# Learned estimates of DFT results for possibly hypothetical materials (not simulated directly)

Hg2GeVO6 in P21/c
functional: ML-r²SCAN+U
shear modulus: 72 GPa

Y8GeSb3Te4 in #166, Sb_Y–Y_Sb double antisite, charge: 0
functional: ML-r²SCAN+rVV10
energy to exchange two nearby atoms: 7.09 eV

Hf3Ge2B4 in #164, Hf_Ge–Ge_Hf double antisite, charge: 0
functional: ML-r²SCAN
energy to exchange two nearby atoms: 3.69 eV

non-crystalline aluminum strontium germanium calcium oxynitride (Al0.8Sr0.09Ge0.08Ca0.03O0.918N0.375)
functional: ML-r²SCAN+rVV10
remark: a learned potential made the glass
density: 3.41 g/cm³